Machine-learning estimates, not calculations

CuS(0001) on top of LaTe(100)
functional: ML-predicted r²SCAN+rVV10
work of interfacial separation: 2.19 J/m^2

PrCd(111) on top of MgCl2(0001)
functional: ML-predicted r²SCAN+rVV10
remark: this method failed a lab check: work of separation
work of interfacial separation: 0.29 J/m^2

Mg2Si(110) on top of LaGaO3(100)
functional: ML-predicted r²SCAN+rVV10
work of interfacial separation: 1.64 J/m^2

Nb(100) on top of SrGd2O4(001)
functional: ML-predicted r²SCAN+rVV10
remark: this method failed a lab check: work of separation
work of interfacial separation: 2.59 J/m^2